Approximate values: calculated results with some random noise added.

[approximate r2SCAN with HSE06 band edges] The Schottky barrier height for electrons for Ta on AlP(110) (remark: this method failed a lab check: a barrier's change between two contacts on one III–V crystal; this method failed a lab check: a barrier's change between two nitrides or other such compounds on Si or Ge) is 0.00 eV.
This section concerns Pnnm PtGe2(110) on F-43m InP(110) (remark: this method failed a lab check: a barrier's change between two metals on one substrate), whose Schottky barrier height for electrons in approximate r2SCAN+rVV10 with HSE06 band edges is about -0.04 eV.
With exchange and correlation described by approximate r2SCAN+rVV10 with HSE06 band edges, the Schottky barrier height for electrons for P4/mmm Sr2Nb5O9(001) on F-43m ZnSe(110) (remark: this method failed a lab check: a barrier's change between two metals on one substrate) is about -0.4 eV.
The table lists the approximate r2SCAN+rVV10 with HSE06 band edges Schottky barrier height for electrons for the In (101)/corundum-structured Ga2O3 (11−20) interface as 0.37 eV.
The entry for the HfSn/Si (001) interface (remark: this method failed its lab check) records the approximate r2SCAN with HSE06 band edges Schottky barrier height for electrons as about 0.49 eV.
For the Schottky barrier height for electrons for the W (110)/MgF2 (101) interface, the approximate r2SCAN+rVV10 with HSE06 band edges value is 2.9 eV.
For P4/mmm TiAl (110) on a Pna21 ZnCl2 (010) substrate (remark: this method failed a lab check: a barrier's change between two metals on one substrate), approximate r2SCAN+rVV10 with HSE06 band edges gives the Schottky barrier height for electrons as 1.49 eV.
Our approximate r2SCAN with HSE06 band edges estimate of the Schottky barrier height for electrons for the Gd/BP (001) interface (remark: this method failed a lab check: a barrier's change between two contacts on one III–V crystal; this method failed a lab check: a barrier's change between two nitrides or other such compounds on Si or Ge; 4f levels left out) is about 0.44 eV.
For ScCu on ZnTe(110) (remark: this method failed its lab check), the Schottky barrier height for electrons expected from approximate r2SCAN with HSE06 band edges is about 0.71 eV.
According to approximate r2SCAN+rVV10 with HSE06 band edges, the Schottky barrier height for electrons for Pm-3m SrMg (110) on a P-3m1 CaMg2Sb2 (0001) substrate (remark: this method failed a lab check: a barrier's change between two metals on one substrate) equals 0.15 eV.
For a system consisting of the Y3Si5/BAs (001) interface (remark: this method failed a lab check: a barrier's change between two contacts on one III–V crystal; this method failed a lab check: a barrier's change between two nitrides or other such compounds on Si or Ge), the approximate r2SCAN with HSE06 band edges Schottky barrier height for electrons is about 1.14 eV.
With approximate r2SCAN+rVV10 with HSE06 band edges, the Schottky barrier height for electrons for Cmcm YSi (010) on a P-3m1 MgCl2 (0001) substrate (remark: this method failed a lab check: a barrier's change between two metals on one substrate) is about 0.1 eV.
We consider YCu2 on diamond(001) (remark: this method failed its lab check), for which the approximate r2SCAN with HSE06 band edges Schottky barrier height for electrons is about 4.25 eV.
According to approximate r2SCAN+rVV10 with HSE06 band edges, the Schottky barrier height for electrons for the Ag (111)/CaO (001) interface equals about 2.96 eV.
Approximate r2SCAN+rVV10 with HSE06 band edges | Pm-3m AuZn (110) on an I-42d AgInSe2 (101) substrate (remark: this method failed a lab check: a barrier's change between two metals on one substrate) | Schottky barrier height for electrons | -0.26 eV
The Schottky barrier height for electrons for the La (001)/Sr-terminated SrHfO3 (010) interface, according to approximate r2SCAN+rVV10 with HSE06 band edges, is 1.13 eV.
For Pbcn W2C (101) on an I-42m Zr3GeO8 (101) substrate (remark: this method failed a lab check: a barrier's change between two metals on one substrate), the approximate r2SCAN+rVV10 with HSE06 band edges Schottky barrier height for electrons is 1.31 eV.
When the FeB4/Ge (111) interface (remark: this method failed its lab check) is treated with approximate r2SCAN with HSE06 band edges, the Schottky barrier height for electrons is about 0.38 eV.
